Estimates for ideal, clean interfaces

ML-predicted r2SCAN+rVV10 gives an InAs(111)A/Ca₂AsI(0001) stack a work of separation of 0.54 J/m^2.
ML-predicted r2SCAN+rVV10 gives a TmTl(111)/CuTe(001) stack a work of separation of 1.54 J/m^2.
ML-predicted r2SCAN+rVV10 gives a Ti₂GaC(0001)/NbRh₃(100) stack a work of separation of 5.7 J/m^2.
ML-predicted r2SCAN+rVV10 predicts that a MoP₂(010)/SrNiF₆(11-20) stack (remark: this method failed a lab check: work of separation) has a work of separation of 1.36 J/m^2.
ML-predicted r2SCAN+rVV10 gives I4/m Ti4O5(100) on I-42d AgInTe2(001) (remark: this method failed a lab check: work of separation) a work of separation of 1.74 J/m^2.
ML-predicted r2SCAN+rVV10 gives a Pd₃Sn(100)/BaO₂(001) stack (remark: this method failed a lab check: work of separation) a work of separation of 0.93 J/m^2.
ML-predicted r2SCAN+rVV10 predicts that R-3 BaSnF6(10-10) on R-3c PrAlO3(01-12) has a work of separation of 1.29 J/m^2.
ML-predicted r2SCAN+rVV10 predicts that a Pd₁₆S₇(110)/Mg₂Ge(110) stack (remark: this method failed a lab check: work of separation) has a work of separation of 2.61 J/m^2.
ML-predicted r2SCAN+rVV10 gives a WSi₂(101)/YbPd(111) stack a work of separation of 3.14 J/m^2.
ML-predicted r2SCAN+rVV10 gives Ni(001)/ScPO₄(100) (zircon type) (remark: this method failed a lab check: a work of adhesion's change between two substrates) a work of separation of 0.92 J/m^2.
ML-predicted r2SCAN+rVV10 predicts that a ZrAl₃(001)/La₂O₂Te(102) stack (remark: this method failed a lab check: work of separation) has a work of separation of 1 J/m^2.
ML-predicted r2SCAN+rVV10 gives an AgScO₂(0001)/AlAs(110) stack a work of separation of 1.84 J/m^2.
ML-predicted r2SCAN+rVV10 predicts that a Nb₂GaC(0001)/LaSeF(10-12) stack (remark: this method failed a lab check: work of separation) has a work of separation of 2 J/m^2.
ML-predicted r2SCAN+rVV10 predicts that a NiAl(111)/YGe₃(001) stack has a work of separation of 3.09 J/m^2.
ML-predicted r2SCAN+rVV10 gives a TiSb₂(101)/BaMg₂Bi₂(0001) stack (remark: this method failed a lab check: work of separation) a work of separation of 0.89 J/m^2.
ML-predicted r2SCAN+rVV10 gives a BaAg₅(0001)/CoPt(001) stack a work of separation of 2.62 J/m^2.
ML-predicted r2SCAN+rVV10 gives Fd-3m YRh2(111) on Pm-3m RbCaF3(100) (remark: this method failed a lab check: work of separation) a work of separation of 1.26 J/m^2.
ML-predicted r2SCAN+rVV10 predicts that a CrO₂(100)/LiPb(10-11) stack has a work of separation of 2.35 J/m^2.
ML-predicted r2SCAN+rVV10 gives a Nb₃Sn(110)/PrPt₂(110) stack a work of separation of 4.67 J/m^2.
ML-predicted r2SCAN+rVV10 predicts that a Ti₆O(10-10)/CaMg₂N₂(0001) stack (remark: this method failed a lab check: work of separation) has a work of separation of 2.27 J/m^2.
ML-predicted r2SCAN+rVV10 predicts that a HfGe₂(001)/AuZn(100) stack has a work of separation of 2.21 J/m^2.
ML-predicted r2SCAN+rVV10 gives a WO₃(001)/LiTa₃O₈(110) stack a work of separation of 0.15 J/m^2.
ML-predicted r2SCAN+rVV10 gives a RuB₂(110)/GaSe(0001) (P6₃/mmc) stack (remark: this method failed a lab check: work of separation) a work of separation of 0.38 J/m^2.
ML-predicted r2SCAN+rVV10 predicts that a TaAs₂(20-1)/Nb₅N₆(10-12) stack has a work of separation of 1.76 J/m^2.